Machine-learning estimates, not calculations

GaN (gallium nitride), Mg-Co pair (Mg_Ga–Co_i)
functional: ML-hybrid DFT (HSE06)
remark: shallow levels aren't counted
trap level E_t − E_v (2+/+): 0.43 eV